According to ML-r²SCAN with HSE06 band edges, a tellurium interstitial in gallium sesquitelluride [Pbcn] (in the growth limit that most favours this defect) (remark: further charges may be stable) has a formation energy with Fermi level in mid gap of 1.40 eV.
According to ML-r²SCAN, B$_{2}$Fe$_{5}$Hf$_{2}$Ta [P4/mbm] has a plasma frequency of 2.03 eV.
According to ML-r²SCAN with HSE06 band edges, CaAl2 on AlGaN2(0001) (remark: this method failed a lab check) has an electron barrier of 1.07 eV.
According to ML-r²SCAN, BaAl2Pb2O8 [P21/c] has a static permittivity of 10.8.
At the ML-r²SCAN+rVV10 with HSE06 band edges level, a Ru(0001) coating on ThO$_{2}$(110) shows an electron barrier of 3.11 eV.
According to ML-HSE06, FeV12Sn3O32 [I-42m] has an estimated band gap of 1.75 eV.
According to ML-r²SCAN+U, CaGaLaMoO$_{6}$ [Pc] (remark: without LO-TO splitting) has a top optical phonon of 741 cm⁻¹.
According to ML-HSE06, Ni on Sn's site in CdSnSbP [Cc] (remark: further charges may be stable) has a transition level above valence band (0/-1) of 0.09 eV.
According to ML-r²SCAN, As$_{3}$Cd$_{2}$Li$_{3}$Zn [Imm2] has an energy of formation of -0.54 eV per atom.
At the ML-r²SCAN+U level, nickelous nitrate [Cmc2$_{1}$] shows a shear modulus of 13.5 GPa.
At the ML-PBEsol level, Mn$_{15}$Se$_{30}$Ta$_{2}$V$_{3}$ [P4mm] shows a shear modulus of 27.8 GPa.
At the ML-r²SCAN level, F$_{6}$InMgRb [Imma] shows a mean electron mass of 0.64 electron masses.
At the ML-r²SCAN level, LaTe$_{4}$Zr [P31m] shows a bulk modulus of 18.1 GPa.
At the ML-r²SCAN+rVV10 level, B(01$\bar{1}$2) (R$\bar{3}$m) covered by InTaO$_{4}$(110) (P2/c) (remark: this method failed a lab check) shows a work of separation of 2.87 J/m².
At the ML model of a dielectric-dependent hybrid + spin-orbit coupling level, β-In$_{0.25}$Ga$_{1.75}$O$_{3}$/β-Al$_{0.75}$Ga$_{1.25}$O$_{3}$ on β-Al$_{0.75}$Ga$_{1.25}$O$_{3}$(001) (remark: this method failed a lab check) shows an electron barrier from the first layer into the second of 0.89 eV.
According to ML-r²SCAN, a pair of In_La and La_In antisite defects in InIrLa [P$\bar{6}$2m] (charge: 0) has an energy to exchange two nearby atoms of 1.51 eV.
According to ML-HSE06, a lithium-for-germanium substitution in germanium(II) selenide [Pnma] (remark: further charges may be stable) has a transition level above valence band (0/-1) of 0.04 eV.
At the ML-r²SCAN, quasi-harmonic to first order level, Ir$_{3}$RhSi$_{4}$ [Pm] shows a mean linear thermal expansion at 300 K by r2SCAN of 7.5 10⁻⁶/K.
According to ML-HSE06, MgSc$_{4}$ [C2/m] has an estimated band gap of 0.00 eV.
According to ML-r²SCAN, InNbRuSc$_{2}$Ti [C2/m] has a resistivity at 300 K of 112 μΩ cm.
At the ML-r²SCAN with HSE06's shift level, glassy Hf$_{0.57}$Al$_{0.43}$O$_{1.233}$N$_{0.368}$ (remark: a learned potential made the glass; this method failed a lab check) shows an estimated Tauc gap of 4.13 eV.
At the ML-r²SCAN+rVV10 level, the (21$\bar{3}$0) hexagonal HoInO$_{3}$ surface (remark: 4f levels left out) shows an ionization potential of 5.82 eV.
According to an ML model of a learned potential, glassy 73.9Al$_{2}$O$_{3}$·19.1SiO$_{2}$·7TiO$_{2}$ has a density of 2.87 g/cm³.
According to ML-r²SCAN, AsB$_{3}$O$_{6}$ [P$\bar{3}$] has a mean electron mass of 1.91 electron masses.
According to ML-r²SCAN, a neutral O vacancy in V2Te3O14 [P21/c] (O-rich) has a defect formation energy of 1.42 eV.
At the ML-r²SCAN with HSE06 band edges level, antisite nitrogen on the selenium sublattice in Li$_{8}$N$_{2}$Se [I4$_{1}$md] (remark: further charges may be stable) shows a transition level above valence band (0/-1) of 0.86 eV.
According to ML-r²SCAN+rVV10, Bi$_{4}$Cs$_{3}$O$_{12}$Sr [Im$\bar{3}$m] has an energy of formation of -1.53 eV per atom.
According to ML-r²SCAN+rVV10, glassy 95SiO$_{2}$·5HfO$_{2}$ (remark: a learned potential made the glass) has a formation energy of -3.00 eV/atom.
According to an ML model of a dielectric-dependent hybrid + spin-orbit coupling, β-In$_{0.5}$Ga$_{1.5}$O$_{3}$/β-Al$_{0.75}$Ga$_{1.25}$O$_{3}$ on β-Al$_{0.75}$In$_{0.25}$GaO$_{3}$(010) (remark: this method failed a lab check) has a hole barrier from the first layer into the second of 0.03 eV.
At the ML model of a dielectric-dependent hybrid + spin-orbit coupling level, PbTiO3/BaHf0.25Ti0.75O3 on Sr0.5Pb0.5SnO3(001) (remark: this method failed a lab check) shows a hole barrier from the first layer into the second of 1.00 eV.
According to ML-r²SCAN+rVV10, AuSSrTe$_{2}$Y [Cmcm] has a mean electron mass of 0.56 electron masses.
According to ML-r²SCAN, ScMg4C4 [I4/m] has a bulk modulus of 96 GPa.